| compound | space group | theory | remark | result |
|---|---|---|---|---|
| ZnNiCr₄S₈ | F-43m, cubic | ML-r2SCAN meta-GGA | - | average electron effective mass 2.54 m₀ |
| AgInTe₂(001) [I-42d]/Ba₃Nb₂O₈(01-12) [R-3m] stack | - | ML-r²SCAN+rVV10 | this method failed a lab check | W_sep 0.56 J m-2 |